Output of a DFT surrogate for possibly hypothetical materials (not calculations).

SrSb2 (P21/c, monoclinic), point defect Se(Sb) / ML-DD-RSH-CAM (remark: further charges may be stable) / acceptor ionization energy (0/−): 0.33 eV
Ag2CdGeS4 (Pmn21, orthorhombic), point defect As(S) / ML-HSE06 (remark: further charges may be stable) / acceptor ionization energy (0/−): 1.05 eV